Estimated by a model fitted to DFT

Within surrogate HSE06, one Zn atom in place of a host Ge atom directly beside one Al atom in place of a host Ge atom in germanium is found to have a binding energy (positive if they attract) (Al_Ge(-1) + Zn_Ge(-2) → Al_Ge–Zn_Ge(-3)) of -0.93 eV.

Within ML-estimated HSE06, the As vacancy next to interstitial O in zinc-blende AlAs is found to have a binding energy (attraction positive) for v_As(0) + O_i(0) → v_As–O_i(0) of 1.51 eV.

A complex of Be substituting for B and substitutional K on the B site at nearest-neighbour separation in zinc-blende BN was studied in estimated HSE06, where its complex binding energy for total charge -3 equals -1.58 eV.

The Re-on-Mo substitution and Te on the S sublattice side by side in molybdenite (MoS2) (P63/mmc) was studied in estimated HSE06, where its binding energy at E_F = the valence band's top equals -0.01 eV.

The Sc_Ga-Cr_i complex in wurtzite GaN was studied in ML-HSE06, where its binding energy of the complex formed via Sc_Ga(0) + Cr_i(+3) → Sc_Ga–Cr_i(+3) equals 0.27 eV.

A complex of a selenium atom occupying an oxygen site and a potassium atom at an interstitial site in monoclinic HfO2 (P21/c) was studied in ML-predicted HSE06, where its complex binding energy for total charge +5 equals -0.55 eV.

Within ML-HSE06, substitutional strontium on the aluminum sublattice paired with interstitial iron in α-Al2O3 is found to have a binding energy (Fermi level at the conduction band's bottom) of 0.31 eV.

Within surrogate HSE06, the Fe_Ga-O_As pair in zinc-blende GaAs is found to have a binding energy (positive if they attract) (Fe_Ga(-1) + O_As(+1) → Fe_Ga–O_As(0)) of 0.94 eV.

Within ML-predicted HSE06, potassium in place of one calcium atom next to scandium in place of one calcium atom in fluorite CaF2 is found to have a binding energy of the 0 complex of 0.65 eV.

A Sr_C substitution next to interstitial N in 4H-SiC was studied in ML-HSE06, where its energy gain upon Sr_C(-1) + N_i(-1) → Sr_C–N_i(-2) equals 0.79 eV.

One Cr atom in an interstitial position in the first coordination shell of an extra O atom between lattice sites in diamond cubic Si (Fd-3m) was studied in ML-predicted HSE06, where its stabilization energy of the pair in Cr_i(0) + O_i(0) → Cr_i–O_i(0) equals 0.55 eV.

Within estimated HSE06, the La_Hf-Co_i pair in HfZrO4 (Pc) (an ordered alloy) is found to have a pair binding energy at total charge -1 of 0.29 eV.

Within ML-HSE06, Cd occupying one In site and Ge occupying one In site side by side in bixbyite In2O3 (Ia-3) is found to have a fixed-charge binding energy (q = 0) of 0.51 eV.

Within ML-predicted HSE06, a complex of one Cu atom in an interstitial position and I at a site normally held by C at nearest-neighbour separation in C (Fd-3m) is found to have a binding energy (positive if they attract) (I_C(+1) + Cu_i(+1) → I_C–Cu_i(+2)) of 0.75 eV.

The first-neighbour pair formed by the Hf-on-Si substitution and substitutional P on the O site in alpha-quartz SiO2 (P3221) was studied in ML-estimated HSE06, where its defect-pair binding energy for Hf_Si(0) + P_O(-1) → Hf_Si–P_O(-1) equals 0.41 eV.

Within estimated HSE06, an extra, interstitial beryllium atom paired with interstitial potassium in argutite (GeO2) is found to have a neutral binding energy of 0.03 eV.

Within ML-predicted HSE06, a Nb_Sc substitution beside lanthanum replacing a scandium atom in cubic Sc2O3 (Ia-3) is found to have a neutral complex dissociation energy of 0.23 eV.

A single Ga interstitial with Mo on the Ga sublattice as its nearest neighbour in β-Ga2O3 was studied in surrogate HSE06, where its binding energy at E_F = the conduction band's bottom equals 0.8 eV.

Nb replacing a Si atom beside La in place of one Hf atom in hafnon (HfSiO4) was studied in surrogate HSE06, where its binding energy of the +1 complex equals 0.14 eV.

A nearest-neighbor pair of nitrogen replacing an oxygen atom and molybdenum on the yttrium site in bixbyite Y2O3 was studied in surrogate HSE06, where its fixed-charge binding energy (q = -1) equals 0.67 eV.

A nearest-neighbor pair of a tellurium atom occupying a nitrogen site and magnesium on the silicon site in β-Si3N4 was studied in ML-estimated HSE06, where its binding energy evaluated at the conduction band's bottom equals -0.24 eV.

The Cl_i-Ga_i complex in zinc-blende GaP (F-43m) was studied in ML-estimated HSE06, where its charge-neutral pair binding energy equals 2.08 eV.

A complex of hydrogen at a germanium site and tin substituting for germanium in zinc-blende SiGe (F-43m) (an ordered alloy) was studied in ML-HSE06, where its binding energy for H_Ge(-1) + Sn_Ge(0) → H_Ge–Sn_Ge(-1) equals 0.53 eV.

Cl on O's site next to S on O's site in A-type La2O3 was studied in ML-estimated HSE06, where its equilibrium binding energy at the conduction band's bottom equals 0.39 eV.

Within ML-predicted HSE06, Hf on Al's site next to interstitial Na in wurtzite AlN (P63mc) is found to have a binding energy evaluated at the conduction band's bottom of 1.47 eV.

A single Al atom replacing Zn immediately neighbouring one C atom in place of a host Zn atom in ZnTe (F-43m) was studied in ML-estimated HSE06, where its binding energy (positive if they attract) (between neutral defects) equals 0.84 eV.

The Ge-on-Sn substitution and substitutional Al on the Sn site on neighbouring sites in tetragonal rutile SnO2 was studied in estimated HSE06, where its binding energy (positive if they attract) (Fermi level at mid-gap) equals -0.04 eV.

Within ML-HSE06, substitutional F on the P site next to the N interstitial in zinc-blende InP is found to have an equilibrium binding energy at the valence band's top of 0.73 eV.